Crystal & Symmetry & System & Method & Remark & Result \\
\hline
NaI(100) (Fm$\bar{3}$m)/MoS$_{2}$(0001) (R3m) junction & - & - & ML-r2SCAN+rVV10 with HSE06 band edges & - & valence band offset ΔE$_{v}$ (positive if lower in MoS$_{2}$) -0.42 eV \\
amorphous SiO$_{2}$/HfO$_{2}$ with a mixed-oxide dipole layer (50% C, 50% Ti) & - & - & ML-r²SCAN & a learned potential made the glass; this method failed a lab check; the HfO2 is largely crystalline & threshold voltage shift -0.274 V \\
AgV$_{2}$ & P$\bar{3}$1m, No. 162 & (0001) surface & ML-r²SCAN & - & E$_{surf}$ 1.05 J m⁻² \\
ordered Ga$_{2}$Te$_{2.25}$Se$_{0.75}$ & Cc, No. 9 & - & ML-r²SCAN & - & clamped-ion dielectric permittivity ε(∞) 8.6 \\
TaO$_{2}$(100) (P4$_{2}$/mnm) deposited on CdO(100) (Fm$\bar{3}$m) & - & - & ML-r2SCAN+rVV10 with HSE06 band edges & this method failed a lab check & n-type Schottky barrier -1.07 eV \\
NbV2O6 & C2/m & Cl on O's site, in the growth that favours it most & ML-r2SCAN with HSE06 band edges & further charges may be stable & formation energy with the Fermi level at midgap 1.34 eV \\
Ba$_{4}$CaCuSi$_{8}$Ga$_{4}$O$_{28}$ & Fmm2, No. 42 & (100) surface & ML-r²SCAN & - & E$_{surf}$ 1.15 J m⁻² \\
Ca2HgF6 & Immm & - & ML-r²SCAN & - & clamped-ion dielectric permittivity ε(∞) 2.53 \\